Rough figures, taken from calculations and perturbed at random

approximate HSE06 predicts that the C_O-F_O pair in sapphire (Al2O3) (remark: C_O–F_O(-1) has rearranged away from the named sites) has a ε(-1/-3) above the valence band maximum of 7.94 eV.
approximate HSE06 gives the nearest-neighbour configuration of substitutional P on the C site and substitutional F on the C site in 4H-SiC (remark: F_C–P_C(+4) may not be converged) a transition level above valence band (+4/+2) of 0.7 eV.
approximate HSE06 gives interstitial O next to interstitial O in polar orthorhombic HfO2 a 0/-2 thermodynamic level (from VBM) of 2.18 eV.
approximate HSE06 predicts that the Al_Ga-Be_Ga pair in β-Ga2O3 has a 0/-1 level relative to the VBM of 1.62 eV.